Surrogate-model predictions

compound & theory & remark & W_sep [J m⁻²] \\
\hline
LuMg(100) [Pm-3m] on top of BaZrO3(100) [Pm-3m] & surrogate r2SCAN+rVV10 & this method failed a lab check: work of separation & 2.03 \\
HoRh(111) [Pm-3m] on top of PbClF(001) [P4/nmm] & surrogate r2SCAN+rVV10 & this method failed a lab check: work of separation & 1.16 \\
Pnma IrGe(001) on Pm-3m SrMg(100) & surrogate r2SCAN+rVV10 & - & 2.79 \\
ThTe(110) [Pm-3m] on top of LiTl(110) [Pm-3m] & surrogate r2SCAN+rVV10 & - & 1.2 \\
PtGe(001) [Pnma] on top of Pr2O3(100) [Ia-3] & surrogate r2SCAN+rVV10 & this method failed a lab check: work of separation & 1.27 \\
BP(100) [F-43m] on top of TiO2(110) [P4_2/mnm] & surrogate r2SCAN+rVV10 & - & 1.78 \\
TbZn(100) [Pm-3m] on top of BAs(110) [F-43m] & surrogate r2SCAN+rVV10 & this method failed a lab check: work of separation & 2.76 \\
LaSe(100) [Fm-3m] on top of SrGa4(103) [I4/mmm] & surrogate r2SCAN+rVV10 & - & 1.19 \\
ZrTe3(001) [P2_1/m] on top of Ga4GeO8(001) [C2/m] & surrogate r2SCAN+rVV10 & this method failed a lab check: work of separation & 0.34 \\
Cs2PbCl6(100) [Fm-3m] on top of CaO2(001) [I4/mmm] & surrogate r2SCAN+rVV10 & - & 0.2 \\
Fm-3m Pd(111) on P42/mnm ZnF2(101) & surrogate r2SCAN+rVV10 & this method failed a lab check: work of separation & 0.84 \\
Al(110) [Fm-3m] on top of PrHg(110) [Pm-3m] & surrogate r2SCAN+rVV10 & - & 2.03 \\